These calculated values have been blurred a little, so none is exact

formula & system & theory & remark & (2+/+) double donor level above the valence band [eV] \\
\hline
baddeleyite-type HfO2 & S-F pair (S_O–F_i) & approximate HSE06 hybrid DFT & S_O–F_i can rearrange into a lower defect & 1.56 \\